Values estimated by a neural network for possibly hypothetical materials (not first-principles results).

According to ML-HSE06 hybrid DFT, TlRuH$_2$Br$_8$ (P$\bar{1}$, triclinic) has an estimated VBM–CBM gap of 1.09 eV.
According to ML-HSE06 hybrid DFT, Mg$_7$MnGa$_8$Al$_8$O$_{32}$ (C2, monoclinic) has an estimated VBM–CBM gap of 3.46 eV.
At the ML-HSE06 hybrid DFT level, NaSr4O4F (I4/m) shows an estimated VBM–CBM gap of 5.06 eV.
At the ML-HSE06 hybrid DFT level, Li$_2$HfWO$_6$ (I4/mmm, tetragonal) shows an estimated VBM–CBM gap of 3.48 eV.
According to ML-HSE06 hybrid DFT, SrZn$_4$O$_5$ (Cmm2, orthorhombic) has an estimated VBM–CBM gap of 2.69 eV.
At the ML-QSGW level, MgInAlS4 (Imma) shows an estimated VBM–CBM gap of 3.45 eV.
According to ML-HSE06 hybrid DFT, KLi$_2$AcP$_2$ (P$\bar{3}$m1, trigonal) has an estimated VBM–CBM gap of 1.74 eV.
According to ML-HSE06 hybrid DFT, Ca$_5$Ag$_3$RhSe$_2$IF$_{12}$ (P4/nmm, tetragonal) has an estimated VBM–CBM gap of 0.06 eV.
According to ML-HSE06 hybrid DFT, Al2GeSbO2 (P-3m1) has an estimated VBM–CBM gap of 0.00 eV.
At the ML-HSE06 hybrid DFT level, Y$_2$O$_2$Se (P$\bar{3}$m1, trigonal) shows an estimated VBM–CBM gap of 3.10 eV.
According to ML-HSE06 hybrid DFT, Bi$_4$Ta$_{10}$TcSeO$_{36}$ (P1, triclinic) has an estimated VBM–CBM gap of 2.77 eV.
At the ML-HSE06 hybrid DFT level, BiLi$_2$SbS$_4$ (Pmc2$_1$, orthorhombic) shows an estimated VBM–CBM gap of 2.08 eV.
According to ML-HSE06 hybrid DFT, AgFe$_2$IrC (P4/mmm, tetragonal) has an estimated VBM–CBM gap of 0.00 eV.
At the ML-HSE06 hybrid DFT level, HoSnF7 (P21) (remark: 4f levels left out) shows an estimated VBM–CBM gap of 7.42 eV.
According to ML-HSE06 hybrid DFT, CeTh$_2$GeAl$_4$ (Amm2, orthorhombic) has an estimated VBM–CBM gap of 0.00 eV.
At the ML-HSE06 hybrid DFT level, K4MnBr6 (R-3c) shows an estimated VBM–CBM gap of 4.80 eV.
At the ML-HSE06 hybrid DFT level, LiBa$_2$YH$_4$O$_2$ (I4/mmm, tetragonal) shows an estimated VBM–CBM gap of 2.71 eV.
According to ML-HSE06 hybrid DFT, Ge$_{13}$H$_{16}$O$_2$ (P$\bar{1}$, triclinic) has an estimated VBM–CBM gap of 2.59 eV.
According to ML-HSE06 hybrid DFT, Mn$_4$Br$_7$ (R$\bar{3}$m, rhombohedral) has an estimated VBM–CBM gap of 3.98 eV.
At the ML-HSE06 hybrid DFT level, K$_2$Ni(NH$_3$)$_2$(NH$_2$)$_4$ (I4/m, tetragonal) shows an estimated VBM–CBM gap of 3.40 eV.
At the ML-HSE06+D3 level, InW$_2$Se$_2$S$_3$Cl (Pm, monoclinic) shows an estimated VBM–CBM gap of 1.55 eV.
At the ML-HSE06 hybrid DFT level, Li$_2$SmCrFe$_2$H$_{12}$ (I$\bar{4}$2d, tetragonal) (remark: 4f levels left out) shows an estimated VBM–CBM gap of 1.94 eV.
According to ML-HSE06 hybrid DFT, Na$_{16}$Fe$_8$CrB$_7$O$_{32}$ (C2, monoclinic) has an estimated VBM–CBM gap of 3.30 eV.
According to ML-HSE06 hybrid DFT, Cs$_3$Zn$_2$PaO$_6$ (P$\bar{3}$m1, trigonal) has an estimated VBM–CBM gap of 3.87 eV.
At the ML-HSE06 hybrid DFT level, Pd$_3$Ta$_7$O$_{19}$ (Pm, monoclinic) shows an estimated VBM–CBM gap of 0.22 eV.
At the ML-HSE06 hybrid DFT level, Na$_6$Co$_4$O$_9$Cl (R3m, rhombohedral) shows an estimated VBM–CBM gap of 1.96 eV.
At the ML-HSE06 hybrid DFT level, NaBa$_2$LuO$_4$ (P4/mmm, tetragonal) shows an estimated VBM–CBM gap of 3.46 eV.
At the ML-HSE06 hybrid DFT level, Mg$_2$Be$_3$Te$_5$ (R3, rhombohedral) shows an estimated VBM–CBM gap of 3.04 eV.
According to ML-HSE06 hybrid DFT, Sr2Eu2Ru8O25 (P21/m) has an estimated VBM–CBM gap of 1.16 eV.
At the ML-HSE06 hybrid DFT level, Tc$_4$Te$_4$SeS$_3$ (F$\bar{4}$3m, cubic) shows an estimated VBM–CBM gap of 0.35 eV.
According to ML-GW (G0W0@r2SCAN), SrVZnBr2F7 (P1) has an estimated VBM–CBM gap of 3.25 eV.
According to ML-HSE06 hybrid DFT, Mg8PdSi2 (C2/m) has an estimated VBM–CBM gap of 0.00 eV.